ML estimates for real and hypothetical materials (not first-principles results).

Compound, Space group, System, Theory, Remark, Result
Sn2ZrMg2O8, C2/m, -, ML-HSE06, -, estimated energy band gap 4.46 eV
Fe2CoGa, F-43m, (100) surface, an ML model of the study of adsorption in HSE06+D4 (starting from r²SCAN's structures), -, ΔE_ads of H (HSE06-D4) -0.71 eV
"(Tb,Sm)Ox-inserted amorphous SiO2/HfO2 (inserted cations: 75% Tb, 25% Sm)", -, -, ML-r2SCAN, a learned potential made the glass; this method failed a lab check; the HfO2 is largely crystalline, threshold voltage shift -0.436 V
Sr12Sn4OS15, I-43m, at 300 K, ML-r2SCAN, -, isotope-pure lattice thermal conductivity (LTC) 1.30 W/m·K
Ga3InP4, P-43m, phosphorus vacancy (V_P), ML-DD-RSH-CAM, further charges may be stable, (0/+) thermodynamic transition level above the valence band edge 1.20 eV
scandium oxyfluoride (ScOF), R-3m, -, ML-r2SCAN, -, G-modulus 66 GPa
amorphous Hf78Ti12Ta10 oxide, -, -, ML-r²SCAN+rVV10, a learned potential made the glass, dens. 8.75 g/cm^3
"In0.625Ga0.375As0.4375P0.5625–HgZnS (50% Hg) heterointerface, coherently strained to (110)-oriented GaAs", -, -, ML-HSE06+SOC, this method failed a lab check, valence-band edge of In0.625Ga0.375As0.4375P0.5625 above that of Hg0.5Zn0.5S 0.92 eV
stack with Na oxide between amorphous SiO2 and amorphous HfO2, -, -, ML-r2SCAN, a learned potential made the glass; this method failed a lab check; the HfO2 is largely crystalline, threshold voltage shift -1.634 V
amorphous Al83Na17 oxide, -, -, ML-r²SCAN with HSE06's shift, a learned potential made the glass; this method failed a lab check, estimated optical band gap (Tauc) 5.30 eV
fcc cobalt, -, single germanium impurity atom, ML-r2SCAN, -, dissolution energy from the elemental solute -0.37 eV
BaSm2Sc2O7, P42/mnm, "(110) surface, from the bulk band edges", ML-HSE06, 4f levels left out, ionization potential 5.55 eV